Estimates, from a fitted model

# ML-estimated point of fusion [K]; ML-estimated Debye temperature [kelvin]
Ga2Mn2Te4Se = 1118 190
CeRb3Br6 = 942 130
InAsO4 (indium orthoarsenate) = 1523 390
KGeBr3 = 538 140
NaRbO = 960 260
Ca2TaN3 (space group P-1) = 1923 390
SmAg3S3 = 1275 200
Ni3Ag2Se4 = 1090 220
Mn2Li (space group Imma) = 1154 390
CoLuN2 = 1919 410
CaGa2Si2O8 = 1748 460
Ti0.02Zr0.98O2 = 2690 590
Sm4CdIrS3N4 = 1731 310
Os4Zr11 = 1878 270
Li3NaCl4 = 859 370
LaLi2Cl5 = 876 270
Sn6Dy8SO23 = 2069 440
Zn2Ge = 789 320
Na0.68K0.32AsSe2 = 689 180
DySBr = 1531 190
MnSiP2 = 1370 420
CuNa2S2O8 = 867 360
Rh3Bi2TeSe = 1194 190
F2 = 78.0 160
Sn2SbS2Br3 = 645 160
MoBe2I4Cl6 = 454 130
Ho(BO2)3 = 1512 620
LiNaBO = 1071 540
AlInMnTe4 = 1106 180
Ta0.2Nb0.8Te1.99 = 1521 180
Si3Y = 1356 470
Al9Ho26Ru8 = 1284 230